These calculated values have been blurred a little, so none is exact

| Compound | Space group | System | Method | Remark | Trap level Et − Ev (2−/4−) [eV] |
|---|---|---|---|---|---|
| monoclinic HfO2 | P21/c | C on O's site next to C on O's site | approximate DFT-HSE06 | a level of C_O–C_O may be missing | 4.87 |